ML estimates for possibly hypothetical materials.

Compound & Symmetry & System & Method & Remark & Formation energy with Fermi level in mid gap [eV] \\
\hline
Be2SnGeAs4 & I-4 & H(i) defect, under the most favorable growth conditions for the defect & ML-r2SCAN with HSE06 band edges & further charges may be stable & 1.97 \\